Machine-learning estimates, not calculations

With ML-r2SCAN+rVV10, we obtain for Immm Nb3B4(001) on Ibam Ba2ZnAs2(010) (remark: this method failed a lab check: work of separation) a work of separation of 1.93 J/m².
Calculations on the Nb2GaC (0001)/Co2Al9 (101) interface with ML-r2SCAN+rVV10 yield a work of separation of 4.38 J/m².
With ML-r2SCAN+rVV10, we obtain for the Ra (110)/InGaAs2 (100) [zincblende (110)] interface (remark: this method failed a lab check: work of separation) a work of separation of 1.16 J/m².
Calculations on the TbAs (100)/SiC (100) (F-43m) interface with ML-r2SCAN+rVV10 (remark: this method failed a lab check: work of separation) yield a work of separation of 2.71 J/m².
Calculations on P63mc CdS(11-20) on P63mc CuI(10-10) with ML-r2SCAN+rVV10 yield a work of separation of 0.3 J/m².
With ML-r2SCAN+rVV10, we obtain for the Na (110)/BaMgF4 (010) interface (remark: this method failed a lab check: work of separation) a work of separation of 0.38 J/m².
With ML-r2SCAN+rVV10, we obtain for the Cd (0001)/Nb2C (100) interface a work of separation of 2.75 J/m².
With ML-r2SCAN+rVV10, we obtain for the MnAs (10-10)/RuGa2 (010) interface (remark: this method failed a lab check: work of separation) a work of separation of 2 J/m².
Calculations on the BaMg2P2 (0001)/Ba2CaWO6 (101) interface with ML-r2SCAN+rVV10 yield a work of separation of 1.36 J/m².
Calculations on Pnma SrRuO3(010) on Cmcm Hf3AlN(001) with ML-r2SCAN+rVV10 yield a work of separation of 4.91 J/m².
Calculations on Pm-3m HfRu(100) on P-3m1 ZrS2(0001) with ML-r2SCAN+rVV10 (remark: this method failed a lab check: work of separation) yield a work of separation of 2.59 J/m².
Calculations on the PtSb (10-10)/GaGeTe (0001) interface with ML-r2SCAN+rVV10 (remark: this method failed a lab check: work of separation) yield a work of separation of 0.25 J/m².
With ML-r2SCAN+rVV10, we obtain for the Nb2AlC (0001)/Fe3Al2Si4 (001) interface a work of separation of 4.57 J/m².
Calculations on the PbBi2S4 (001)/Ba2MgWO6 (110) interface with ML-r2SCAN+rVV10 yield a work of separation of 0.5 J/m².
Calculations on the Tl (10-10)/Mo (110) interface with ML-r2SCAN+rVV10 yield a work of separation of 2.18 J/m².
With ML-r2SCAN+rVV10, we obtain for I4/mmm KAgO(110) on P2/c GdTaO4(010) a work of separation of 0.52 J/m².